Surrogate-model predictions for known or invented materials.

PdCu<sub>6</sub>Ga (space group P-6m2, no. 187)
functional: ML-r2SCAN
plasma frequency: 6.28 eV